# Output of a DFT surrogate for possibly hypothetical materials

ML-r²SCAN gives Zr in the Ni matrix (T = 700 K) a GB segregation free energy of -1.13 eV. ML-r²SCAN gives Pt3Mo on an a-SiO2 substrate (remark: a learned potential made the glass; this method failed a lab check) an effective work function of 4.88 eV. ML-r²SCAN gives tetragonal Sn2Fe5 in P41212, No. 92 (remark: without LO-TO splitting) a highest-frequency Γ mode without LO–TO splitting of 278 cm^-1. ML-r²SCAN predicts that orthorhombic SrBaAs2P2S12 in Pmn21, No. 31 has a bulk modulus of 20.0 GPa. ML-r²SCAN gives hexagonal HfY2N in P63/mmc, No. 194 a Drude plasma frequency of 2.46 eV. ML-r²SCAN with HSE06 band edges predicts that a Ti2AlN/AlGaN2(10-10) Schottky contact (remark: this method failed a lab check) has a barrier height Φ_Bn of 1.60 eV. ML-r²SCAN predicts that the (10-11) surface of Y6WO12 in R-3 has a surface energy σ of 1.35 J m⁻². ML-r²SCAN gives hexagonal Ga6Pt4Ba in P-6m2, No. 187 a formation enthalpy of -0.74 eV/atom.